monoclinic Zn<sub>10</sub>H<sub>8</sub>N<sub>2</sub> (P2<sub>1</sub>/c, No. 14)
functional: ML-HSE06
predicted band gap: 0.24 eV

amorphous Nb–Ti–Ge–O (16 at.% Nb, 9.2 at.% Ti, 5.5 at.% Ge and 69.3 at.% O)
functional: ML-r2SCAN+rVV10
remark: a learned potential made the glass
modulus of elasticity: 77 GPa

ZrGa<sub>2</sub>/BP (001) Schottky contact
functional: ML-r2SCAN
interface energy per unit area: 1.22 J m⁻²

monoclinic Ba<sub>2</sub>Ge<sub>3</sub>O<sub>8</sub>(20-1) (C2/m, No. 12), from the bulk band edges
functional: ML-HSE06
E<sub>vac</sub> − E<sub>VBM</sub>: 6.34 eV

In0.1875Al0.8125P/Cd0.1875Mg0.8125Se on GaAs(001)
functional: ML-HSE06+SOC
remark: this method failed a lab check
conduction band lineup (Cd<sub>0.1875</sub>Mg<sub>0.8125</sub>Se measured from In<sub>0.1875</sub>Al<sub>0.8125</sub>P): 0.19 eV

Mg2AlGa3Fe3Rh4 (P-6m2)
functional: ML-r2SCAN
enthalpy of formation: -0.42 eV per atom

orthorhombic Ta<sub>3</sub>GaC (Cmcm, No. 63)
functional: ML-PBEsol
predicted band gap: 0.00 eV

tetragonal La<sub>4</sub>Zr<sub>2</sub>Ga<sub>4</sub>Co<sub>3</sub>Cu (P4/mbm, No. 127)
functional: ML-r2SCAN
incompressibility: 75 GPa

monoclinic PtAl<sub>7</sub>F<sub>24</sub> (C2/m, No. 12)
functional: ML-HSE06
predicted band gap: 3.10 eV

cubic GaAs (111)B/cubic Si (100) interface
functional: ML-r2SCAN+rVV10
remark: this method failed a lab check
interfacial work of separation: 1.92 J m⁻²

Lu<sub>5</sub>Si<sub>3</sub>/N-terminated diamond (100) Schottky contact
functional: ML-r2SCAN with HSE06 band edges
remark: this method failed a lab check
n-type barrier height: 3.46 eV

P-3m1 CaZn2As2(0001) on C2/c Ta6S(100)
functional: ML-r2SCAN+rVV10
remark: this method failed a lab check
interfacial work of separation: 2.55 J m⁻²

orthorhombic Mg<sub>4</sub>ZnO<sub>5</sub> (Immm, No. 71)
functional: ML-HSE06 with spin-orbit coupling where it matters, over all directions
electron effective mass m*: 0.35 m0

monolayer MoSSe (S side down) on PdTe2
functional: ML-r2SCAN+rVV10 with HSE06 band edges
remark: this method failed a lab check
n-type barrier height: 0.49 eV

ZrV2 (Fd-3m), (110) surface
functional: an ML model of the study of adsorption in HSE06+D4 (starting from r2SCAN+rVV10's structures)
ΔE_H* (HSE06+D4): -1.22 eV

monoclinic BeAl<sub>4</sub>Se<sub>7</sub> (C2, No. 5)
functional: ML-r2SCAN
enthalpy of formation: -0.98 eV per atom